La0.5Bi0.5ScO3/KTa0.25Sb0.75O3 on BaSnO3(001) was studied in an ML model of a dielectric-dependent hybrid with spin–orbit coupling (remark: this method failed a lab check), where its CBM of the second layer relative to the first layer equals -2.52 eV.